Estimates from a network trained on simulations for materials that may not exist (not calculations).

We ran ML-r2SCAN meta-GGA on the (010) surface of TiRu2O6 (titanium ruthenium oxide) [Ima2, #46] and found that its γ_surf is 1.1 J/m^2.
We ran ML-r2SCAN+rVV10 on Tl(0001) on top of SnO2(100) (remark: this method failed a lab check) and found that its ideal work of separation is 0.8 J/m^2.
We ran ML-r2SCAN meta-GGA on Mn4Fe15Si6NiSb [Cm, #8] and found that its free-carrier plasma frequency is 2.9 eV.
When the Tl impurity in Pd at T = 800 K is calculated with ML-r2SCAN meta-GGA, the ΔG_seg at grain boundaries is -0.3 eV.
We ran ML-r2SCAN meta-GGA on the (110) surface of TcFeGa intermetallic [I4mm, #107] and found that its γ_surf is 1.8 J/m^2.
When Li4Cu2Si2Pd13 [R3] is calculated with ML-r2SCAN meta-GGA, the ρ(300 K) is 15 uOhm cm.
When the (113) surface of Sr2Nb2O5 (strontium niobium oxide) [P4/mmm, #123] is calculated with ML-RPBE, the DFT (RPBE) adsorption energy for O* is -2.5 eV.
We ran ML-r2SCAN+rVV10 with HSE06 band edges on Fm-3m SrTe(100) on Ia-3 Y2O3(110) and found that its valence band offset ΔEv (positive if lower in Y2O3) is 2.5 eV.